{"compound": "Ra2SrSb2", "space_group": "P21/c", "method": "ML-r2SCAN+rVV10", "predicted minimum vertical band gap in the presence of SOC [eV]": 1.43}